# Neural-network predictions

When Y5CSe4 [I4/m, no. 87] is calculated with ML-DFT (r2SCAN), the shear modulus is 52 GPa.